Within ML-r²SCAN, HfC on AlP(001) is found to have a γ_int of 1.1 J m⁻².

cubic PrH2(110) on cubic ZnS(110) was studied in ML-r²SCAN+rVV10 with HSE06 band edges (remark: this method failed a lab check; 4f levels left out), where its n-type Schottky barrier height equals 0.9 eV.